ML estimates for materials that may not exist (not simulated directly):

crystal; theory; remark; formation energy [eV per atom]
a-Si₂₈Sb₃₁Te₄₁; ML-r2SCAN+D3; a learned potential made the glass; 0.06
a-Ge₂₄Si₂₄Te₂₅Se₂₇; ML-r2SCAN+D3; a learned potential made the glass; -0.06
amorphous Sb56Ta34Al10 oxynitride with 35% N; ML-DFT-r2SCAN; a learned potential made the glass; -1.70
a-Ga₁₆Ge₁₂As₃₆Te₂₉Se₇; ML-r2SCAN+D3; a learned potential made the glass; -0.07
a-Si₀.₆₁Al₀.₂₃La₀.₁₆O₀.₉₇₉N₀.₅₅₁; ML-DFT-r2SCAN; a learned potential made the glass; -2.38
amorphous Si18Ge13Se69; ML-r2SCAN+D3; a learned potential made the glass; -0.28
amorphous 33.1La₂O₃·59.2SiO₂·7.7Al₂O₃; ML-DFT-r2SCAN; a learned potential made the glass; -3.38
a-Si₈Sb₄S₈₈; ML-r2SCAN+D3; a learned potential made the glass; -0.12
amorphous S44Sb11Se45; ML-r2SCAN+D3; a learned potential made the glass; 0.05
amorphous 43.9Al₂O₃·31.6Sc₂O₃·15.8TiO₂·8.8SiO₂; ML-DFT-r2SCAN; a learned potential made the glass; -3.30
a-Si₀.₄₉La₀.₂₇Sc₀.₂₄O₁.₄₇₂N₀.₁₈₂; ML-DFT-r2SCAN; a learned potential made the glass; -3.13
a-Ga₁₅Si₇Te₈Se₇₀; ML-r2SCAN+D3; a learned potential made the glass; -0.24
a-Si₀.₄₄Al₀.₃Y₀.₂₆O₁.₅₄₆N₀.₁₁₆; ML-DFT-r2SCAN; a learned potential made the glass; -3.07
a-Ge₁₉As₂₂S₅₉; ML-r2SCAN+D3; a learned potential made the glass; -0.18
amorphous 69TeO₂·31MgO; ML-DFT-r2SCAN; a learned potential made the glass; -1.79
a-Si₀.₇₂Sc₀.₁₅Sr₀.₁₃O₁.₁₇₅N₀.₄₁₃; ML-DFT-r2SCAN; a learned potential made the glass; -2.55